Estimates, from a fitted model

Columns: ML-estimated bandgap [electron-volts]; ML-estimated high-frequency dielectric constant; ML-estimated Young's modulus [GPa]
TaAgHRuO5 [P-1]: 1.65 5.6 103
BeKP: 2.03 5.7 73
CaYSi4N7 [P63mc]: 4.91 4.7 276
Ca$_{2}$CuI$_{2}$O$_{2}$: 1.90 4.8 52
Sm$_{0.05}$Y$_{0.95}$F$_{3}$: 10.00 2.4 130
Pt$_{6}$Ga$_{32}$S$_{21}$: 1.71 9 93
YMg$_{2}$AlS$_{2}$O$_{11}$: 7.53 2.7 127
AgLaSe2: 1.74 8 63
Ge$_{0.0232}$Sb$_{0.5568}$Bi$_{1.34}$S$_{3.08}$: 1.32 13 43.6
Ag$_{2}$S$_{0.04}$Se$_{0.96}$: 0.38 11 34.2
RbPdC$_{2}$ [#131]: 2.98 4.0 39.1
LiNb$_{0.17}$Ta$_{0.83}$O$_{3}$: 4.20 4.7 195
Ta$_{2}$Ga$_{6}$Cu$_{3}$Ag$_{14}$S$_{24}$: 2.11 5.9 45.7
Cs$_{2}$SrH$_{4}$: 4.40 3.1 23.1
KNb0.4Ta0.6O3: 3.28 4.8 255
Yb(InS$_{2}$)$_{2}$: 1.37 6.8 59
Cs$_{4}$CaSn$_{3}$S$_{9}$: 2.82 4.3 28.9
Cu3P0.31Sb0.69Se4: 0.64 12 61
In$_{2}$Te$_{0.18}$S$_{2.82}$: 1.97 6.6 52
Er$_{0.92}$Rb$_{0.08}$Ni$_{0.96}$Sb: 0.17 15 130
Sm$_{2}$BiP$_{2}$S$_{7}$: 2.13 6.8 52
Ge2P2S5: 2.40 6.2 27.7
La$_{4}$LiO$_{8}$Tb: 5.01 4.3 144
Yb$_{0.74}$Ho$_{1.26}$MnTiO$_{6}$ [#14]: 2.04 4.7 191
Fe$_{4}$Au$_{2}$S$_{9}$: 0.67 12 76
Ca$_{2.9}$Sr$_{0.1}$MoN$_{4}$: 2.61 5.1 104
Yb0.3Tm0.7NbO4: 4.57 4.3 188
K$_{3}$In$_{3}$Sn$_{7}$S$_{20}$: 2.20 5.6 37.6
TlO: 1.43 7.2 48.3
PrCd$_{3}$As$_{3}$: 0.42 15 73
KSmGeTe$_{4}$: 1.07 7.8 25.6
Cd3Te2SO10: 4.18 3.6 61